Estimates, from a fitted model

For each compound: ML-estimated coefficient of thermal conductivity [W m⁻¹ K⁻¹]; ML-estimated volume per atom [Å³ per atom]; ML-estimated Young modulus [GPa]; ML-estimated formation enthalpy [eV/atom]; ML-estimated highest zone-center phonon frequency [cm^-1]
Y2Mg3Si3O12 4.26 11.2 190 -3.4 1003
YbEuMn2ZnBi4 1.18 28 51 -0.50 208
MnAsS3 2.80 21 48 -0.53 410
Cs2SnI4 (cesium tin iodide) 0.338 50 14 -1.2 104
Gd2NbGaO7 1.25 12.3 200 -3.2 838
Ba3GaAg7O8 (barium gallium silver oxide) 0.85 17.1 66 -1.3 610
La2(CTl2)3 8.3 23 54 0.06 484
TlP 7.1 26 62 0.00 297